Estimates from a network trained on simulations for real and hypothetical materials (not first-principles results):

- PaCsAs₂ [R3̄m]: ML-r2SCAN+rVV10 hole mass 1.35 m_e
- Rb2ScF5 [C2/m]: ML-r2SCAN hole mass 27.2 m_e
- TaHO2 [R3m]: ML-r2SCAN+rVV10 hole mass 1.51 m_e
- KTl2TaSe4 [I-42m]: ML-r2SCAN+rVV10 hole mass 0.77 m_e
- V₃Cd₂AgSr₂O₁₂ [P1̄]: ML-r2SCAN hole mass 8.9 m_e
- CdH₂SeBr₂ [Cmc2₁]: ML-r2SCAN+rVV10 hole mass 2.15 m_e
- Gd₂SiBr₂ [P3̄m1]: ML-r2SCAN+rVV10 hole mass 1.26 m_e
- CuTiO3 [I4/m]: ML-r2SCAN hole mass 5.5 m_e
- C₃₂H₃₄B₂Nb₄O₄ [P1̄]: ML-r2SCAN+rVV10 hole mass 12.5 m_e
- Li2Cd2O3 [P43212]: ML-r2SCAN+U hole mass 2.10 m_e
- Cd2ZnO2 [C2/c]: ML-r2SCAN hole mass 0.57 m_e
- Cs₄PoS [P4/mmm]: ML-r2SCAN+rVV10 hole mass 3.16 m_e
- RbInMo9Se6S14 [C2/m]: ML-r2SCAN+rVV10 hole mass 2.03 m_e
- Na2SrGeS4 [P-1]: ML-r2SCAN, averaged at 300 K, over all directions mean hole mass 1.65 mₑ
- Tl₂Sb₅P₂Se₅S₈ [P2₁]: ML-r2SCAN+rVV10 hole mass 2.80 m_e
- Ba₂ZnAg₂(SCN)₆·2H₂O [P2₁/c]: ML-r2SCAN+rVV10 hole mass 3.8 m_e
- YbSrSi₄N₇ [P6₃mc]: ML-r2SCAN hole mass 2.57 m_e
- Cs3In2Sb3 [Cmcm]: ML-HSE06 with spin-orbit coupling where it matters, averaged at 300 K, over all directions mean hole mass in HSE06 0.55 mₑ
- Ag₅SbS₄ [Cmc2₁]: ML-r2SCAN hole mass 1.26 m_e
- Mg2Cr3HfS8 [R-3m]: ML-r2SCAN hole mass 2.57 m_e
- Ga₅Rb₃Fr₂Se₁₀ [R3]: ML-r2SCAN hole mass 6.2 m_e
- Rb₂HPO₃ [Pnma]: ML-r2SCAN hole mass 6.5 m_e
- SrTe₃H₄O₁₂ [P1]: ML-r2SCAN+U hole mass 7.6 m_e
- Mn₇BiY₈O₂₄ [P1̄]: ML-r2SCAN+U hole mass 1.77 m_e